ML estimates for known or invented materials (not simulated directly):

Task: estimate the ML-r²SCAN with HSE06 band edges result for YB12 on top of β-Ga2O3 (001) (remark: this method failed a lab check).
Answer: electron barrier 0.1 eV

Task: estimate the ML-r²SCAN with HSE06 band edges result for Sc3CoC4 on GaP(001) (remark: this method failed a lab check).
Answer: electron barrier 0.9 eV

Task: estimate the ML-r²SCAN with HSE06 band edges result for ScGa on F-terminated diamond(111) (remark: this method failed a lab check).
Answer: electron barrier 0.4 eV

Task: estimate the ML-r²SCAN with HSE06 band edges result for LaOs2 on top of Si (100) (remark: this method failed a lab check).
Answer: electron barrier 0.3 eV